InSi4P (I-4)
functional: ML-r2SCAN+rVV10
formation enthalpy: 0.0 eV per atom

NiPt3Ca2Te4 (#2)
functional: ML-DFT (r2SCAN)
formation enthalpy: -0.7 eV per atom

YRh4Sr2Sb3 (#115)
functional: ML-DFT (r2SCAN)
formation enthalpy: -0.9 eV per atom

Hf2Nb5Cu2Si4B (P63/mmc)
functional: ML-DFT (r2SCAN)
formation enthalpy: -0.7 eV per atom

IrNa2F (#194)
functional: ML-r2SCAN+rVV10
formation enthalpy: -1.2 eV per atom

Sn5CuBi2 (Pmma)
functional: ML-DFT (r2SCAN)
formation enthalpy: 0.1 eV per atom

ordered Al0.5Ga0.5Rh4 (#164)
functional: ML-DFT (r2SCAN)
formation enthalpy: -0.3 eV per atom

V12SnBa3O32 (#8)
functional: ML-r2SCAN+U
formation enthalpy: -2.6 eV per atom

Ni4Ga6O14 (#160)
functional: ML-hybrid DFT (HSE06)
formation enthalpy: -1.6 eV per atom

RuMn8 (#139)
functional: ML-DFT (r2SCAN)
formation enthalpy: 0.0 eV per atom

EuSc5ZnGe2Au6 (#123)
functional: ML-DFT (r2SCAN)
formation enthalpy: -0.8 eV per atom

FeCuBa2O4 (#123)
functional: ML-DFT (r2SCAN)
formation enthalpy: -2.1 eV per atom